ML-DD-RSH-CAM gives V_P in SrSiAsP in #9 (remark: further charges may be stable) a donor level (1+/0) above Ev of 0.93 eV.
ML-DD-RSH-CAM predicts that V_Cr in Y11CrF36 in #1 (remark: further charges may be stable) has a donor level (1+/0) above Ev of 2.78 eV.
ML-r2SCAN with HSE06 band edges gives O_i in Te2O2(SeO4) in #68 (remark: further charges may be stable) a donor level (1+/0) above Ev of 0.75 eV.
ML-HSE06 hybrid DFT predicts that Ni_O in SrWO4 in #125 (remark: further charges may be stable) has a donor level (1+/0) above Ev of 3.13 eV.
ML-r2SCAN with HSE06 band edges gives Cl_O in LaNbO4 in #15 (remark: further charges may be stable) a donor level (1+/0) above Ev of 3.89 eV.
ML-HSE06 hybrid DFT predicts that La_Ag in LaAgSe2 in #19 (remark: further charges may be stable) has a donor level (1+/0) above Ev of 1.84 eV.
ML-HSE06 hybrid DFT predicts that Li_Sr in Sr2CaO3 in #164 (remark: further charges may be stable) has a donor level (1+/0) above Ev of 0.40 eV.
ML-HSE06 hybrid DFT gives Ga_Zn in ZnTiO3 in #15 (remark: further charges may be stable) a donor level (1+/0) above Ev of 3.84 eV.
ML-r2SCAN with HSE06 band edges gives Cr_Na in Na2Cr2NpS6 in #12 (remark: further charges may be stable) a donor level (1+/0) above Ev of 1.81 eV.
ML-DD-RSH-CAM gives interstitial In in InAs in F-43m (remark: further charges may be stable) a donor level (1+/0) above Ev of 0.46 eV.
ML-HSE06 hybrid DFT predicts that F_O in Mg5ZnO6 in #12 (remark: further charges may be stable) has a donor level (1+/0) above Ev of 5.44 eV.
ML-HSE06 hybrid DFT gives O on Cl's site in CuTaO3Cl in P-1 (remark: further charges may be stable) a donor level (1+/0) above Ev of 0.85 eV.
ML-r2SCAN+rVV10 with HSE06 band edges gives Br_S in PtS2 in #166 (remark: further charges may be stable) a donor level (1+/0) above Ev of 1.30 eV.
ML-DD-RSH-CAM gives N_O in Ba2SrTeO6 in #148 (remark: further charges may be stable) a donor level (1+/0) above Ev of 2.66 eV.
ML-r2SCAN with HSE06 band edges gives Lu_i in AcLuO3 in #62 (remark: further charges may be stable) a donor level (1+/0) above Ev of 5.21 eV.
ML-DD-RSH-CAM predicts that Se_i in Li4Ce3YSe8 in #166 (remark: further charges may be stable) has a donor level (1+/0) above Ev of 1.02 eV.
ML-r2SCAN+rVV10 with HSE06 band edges predicts that F on S's site in PbS in Fm-3m (remark: further charges may be stable) has a donor level (1+/0) above Ev of 0.75 eV.
ML-HSE06 hybrid DFT gives Ge_Li in Li4GeS4 in #63 (remark: further charges may be stable) a donor level (1+/0) above Ev of 2.63 eV.
ML-r2SCAN with HSE06 band edges gives La_Ba in BaMgGe2O6 in #15 (remark: further charges may be stable) a donor level (1+/0) above Ev of 4.58 eV.
ML-DD-RSH-CAM predicts that P on N's site in Sc5C3N in P-6 (remark: further charges may be stable) has a donor level (1+/0) above Ev of 0.01 eV.
ML-HSE06 hybrid DFT predicts that F_O in RaCa2Si2O7 in #12 (remark: further charges may be stable) has a donor level (1+/0) above Ev of 5.34 eV.
ML-HSE06 hybrid DFT gives Vac_O in AlVO4 in #2 (remark: further charges may be stable) a donor level (1+/0) above Ev of 3.84 eV.
ML-DD-RSH-CAM gives Zr_La in Rb3La2AuS4 in #10 (remark: further charges may be stable) a donor level (1+/0) above Ev of 1.84 eV.
ML-HSE06 hybrid DFT predicts that V_Hg in MgHgSn2P4 in #82 (remark: further charges may be stable) has a donor level (1+/0) above Ev of 0.51 eV.